# Learned estimates of DFT results for known or invented materials (not simulated directly)

Task: estimate the ML-RPBE result for the (0001) surface of HfZrGe2 in R-3m.
Answer: surface energy σ 1.60 J m⁻²

Task: estimate the ML-r2SCAN result for the (101) surface of Be3AlBN2 in P21.
Answer: surface energy σ 1.39 J m⁻²